All values below are estimates from a machine-learned model of what the named method would give, not calculations or measurements. Some random noise has been added.

Evaluating the segregation energy (best interface site versus semiconductor bulk, negative values favour pile-up) for a single aluminum interstitial at the germanium(110) face beneath a layer of Mo3Ge (remark: an idealized interface) with ML-DFT-r2SCAN gives about -3.32 eV.
Entry for the gallium-on-Si substitution sitting between the a-Ti0.6Zn0.4O1.6 film and the SiGe(100) surface (remark: an idealized interface; a learned potential made the glass): ML-DFT-r2SCAN best-site segregation energy = -0.2 eV.
ML-DFT-r2SCAN bulk-to-interface transfer energy (dopant energy at the best interface site minus that in the semiconductor) for sulfur occupying one Si site at the interface between nickel germanide and silicon(111) (remark: an idealized interface): about -1.7 eV.
ML-DFT-r2SCAN | an interface between a-ScTaO4 and silicon(100) containing the oxygen interstitial (remark: an idealized interface; a learned potential made the glass) | interface segregation energy | -1.6 eV
Using ML-DFT-r2SCAN, we find that the segregation energy for the Nb_i defect at the buried interface of Y3Ge5 (AlB2 type with ordered vacancies)-covered silicon(111) (remark: an idealized interface) is -0.9 eV.
Applied to the N_Si substitutional defect sitting between the niobium film and the silicon(100) surface (remark: an idealized interface), ML-DFT-r2SCAN gives the segregation energy per atom (most stable interface position minus a position inside the semiconductor) as -2.6 eV.
In this work, the segregation energy per dopant atom for one fluorine atom in an interstitial position placed at the YGe-on-SiGe(110) interface (remark: an idealized interface) at the ML-DFT-r2SCAN level is -2.8 eV.
The ML-DFT-r2SCAN result for the segregation energy of substitutional arsenic placed at the tantalum (bcc)-on-silicon(110) interface (remark: an idealized interface) is -0.7 eV.
The dopant segregation energy obtained with ML-DFT-r2SCAN for the Ag_i defect at the boundary between SiGe(100) and a film of a-Si0.6Ca0.4O1.16N0.29 (remark: an idealized interface; a learned potential made the glass) is -1.78 eV.
The ML-DFT-r2SCAN interfacial segregation energy for one fluorine atom in an interstitial position at an interface site in the iridium oxide/silicon(110) stack (remark: an idealized interface) is -1.9 eV.
With the ML-DFT-r2SCAN functional, the segregation energy (energy change on moving the dopant from inside the semiconductor to its most stable interface site) for a single molybdenum interstitial at the interface of SiGe(110) with an overlayer of strontium monosilicide (remark: an idealized interface) works out to -1.6 eV.
If ML-DFT-r2SCAN is used for substitutional magnesium at the interface between TiIr3 and silicon(100) (remark: an idealized interface), the resulting interfacial segregation energy is -3.05 eV.
Next is interstitial silver at the buried interface of Hf5Ge3-covered silicon(110) (remark: an idealized interface), where ML-DFT-r2SCAN puts the segregation energy (negative when the best interface site is more stable than a site inside the semiconductor) at -2.6 eV.
Estimated dopant segregation energy (best interface site relative to the semiconductor interior, negative if the interface is preferred) for nitrogen on a host lattice site at an interface site in the a-Al2Mg2O5/silicon(100) stack (remark: an idealized interface; a learned potential made the glass) (ML-DFT-r2SCAN): about -1.9 eV.
Question: For the a-HfSiO4/silicon(100) interface with an interstitial gold atom (remark: an idealized interface; a learned potential made the glass), what is the segregation energy per atom (most stable interface position minus a position inside the semiconductor) in ML-DFT-r2SCAN? Answer: -0.9 eV.
Applied to Hf5Ge3 on SiGe(100) with the Ti_i defect at the interface (remark: an idealized interface), ML-DFT-r2SCAN gives the minimum segregation energy (interface minus semiconductor interior, at the most favourable site) as -2.9 eV.
If ML-DFT-r2SCAN is used for tellurium at a site normally held by Si at the boundary between silicon(111) and a film of Pt2Ge (remark: an idealized interface), the resulting segregation energy (best interface site versus semiconductor bulk, negative values favour pile-up) is -1.7 eV.
